ML-r2SCAN+rVV10 predicts that Ba1 Sb2 Zn2 (space group I4/mmm) has a bulk modulus of 46 GPa.

ML-HSE06 gives the (001) face of cesium diuranate (space group P2_1/c) (from the bulk band edges) an ionization energy of 5.1 eV.

ML-r2SCAN with HSE06 band edges predicts that an aluminum self-interstitial in Al1 C4 N1 Si4 (space group Pmn2_1) (growth conditions most conducive to defect formation) (remark: further charges may be stable) has a formation energy with Fermi level in mid gap of 6.9 eV.

ML-r2SCAN+rVV10 gives amorphous Si3In4Se93 (remark: a learned potential made the glass) a Young's modulus of 13 GPa.

ML-r2SCAN gives the (11-1) face of O7 Ta2 Th1 (space group C2/m) an ionization energy of 7.1 eV.

ML-r2SCAN gives Co3 Ir1 Si4 Sr2 (space group C2/m) a predicted band gap of 0.0 eV.

ML-r2SCAN predicts that a single yttrium impurity atom in indium (space group I4/mmm) has a heat of solution from its element of -1.5 eV.

ML-r2SCAN+rVV10 with HSE06 band edges gives the orthorhombic Co2Si(100)/cubic C(110) contact, fit 2 (remark: this method failed a lab check) an electron barrier of 4.3 eV.

ML-r2SCAN gives the (01-111) face of B3 La6 Sb9 Se5 (space group R-3m) an adsorption energy of OOH by r2SCAN of 2.3 eV.

ML-r2SCAN gives Ni8 Pt1 Sb2 W1 Zn4 (space group Fmm2) a formation energy of -0.1 eV per atom.

ML-r2SCAN predicts that B1 O6 Sc1 Sr1 Ti1 (space group R3) has a predicted band gap of 3.6 eV.

ML-r2SCAN+rVV10 gives tetragonal BaTiO3(110) covered by tetragonal Nb5Se4(110), fit 2 (remark: this method failed a lab check) a work of separation of 1.0 J/m².

ML-r2SCAN+rVV10 gives SiO2(101) (P4_12_12) covered by rhombohedral ZnGeO3(0001) (remark: this method failed a lab check) a work of separation of 1.5 J/m².

ML-r2SCAN gives the Ta2C/AlP(110) metal-semiconductor junction an interface energy of 1.3 J/m².

ML-r2SCAN+rVV10 gives tetragonal AgAlSe2(101) covered by SiO2(100) (P4_12_12) (remark: this method failed a lab check) a work of separation of 1.9 J/m².

ML-r2SCAN predicts that Ba2 Mn1 Pt4 Sb3 (space group P-4m2) has a plasma frequency of 3.1 eV.

ML-r2SCAN+U gives Cr2 In1 O6 Sc1 (space group R3) a hole mass of 6 m_e.

ML-r2SCAN gives Ca2 O4 Ti1 (space group P2_1/c) an electron effective mass of 3 electron masses.

ML-r2SCAN gives Zr2WO6 (space group P21/c) an electronic permittivity by r2SCAN of 6.7.

ML-r2SCAN gives the (011) face of Nb3 Rh1 Te1 (space group Cmcm) a work function of 3.9 eV.

ML-HSE06 gives a selenium-on-phosphorus antisite defect in Cu1 P1 Se1 Si1 (space group P-4m2) (remark: further charges may be stable) a transition level above valence band (+1/0) of 0.8 eV.

ML-HSE06 gives F2 H1 In1 (space group R3m) an electronic permittivity of 2.8.

an ML model of a learned potential predicts that amorphous Ta15.3La10.2Al8.5O66.1 has a density of 6.1 g/cm³.

ML-HSE06 + spin-orbit coupling gives the InAs1−xPx (x = 0.25)/In0.6875Al0.3125As0.5P0.5 heterojunction, (110) orientation, at the in-plane lattice constant of InP (remark: this method failed a lab check) a hole barrier from the first layer into the second of 0.4 eV.

ML-HSE06 gives Br4 Cl6 Fe3 Na2 Tl1 (space group P-1) a predicted band gap of 1.6 eV.

ML-r2SCAN+U gives Al1 Co1 Cr1 O4 (space group P4_122) (T = 300 K) an isotopically pure lattice thermal conductivity of 27 W/(m K).

ML-r2SCAN predicts that the (001) face of Cr1 Ge1 Tm1 (space group Imma) has a work function of 3.3 eV.

ML-r2SCAN+rVV10 predicts that amorphous Y70Al23Zr7 oxynitride with 44% N (remark: a learned potential made the glass) has a formation energy of -2.7 eV/atom.

ML-r2SCAN predicts that Hf(AsO4)F (space group I-4) has a hole mass of 5 m_e.

ML-PBEsol gives the (111) face of Os2 Ta1 Te1 (space group Fm-3m) a surface energy of 0.7 J/m².

ML-r2SCAN+U predicts that Ni1 O6 U2 (space group P321) has an electron effective mass of 15 electron masses.

ML-r2SCAN+rVV10 predicts that amorphous Zr20.1B11.7Si8.5O29.9N29.9 (remark: a learned potential made the glass) has a Young's modulus of 130 GPa.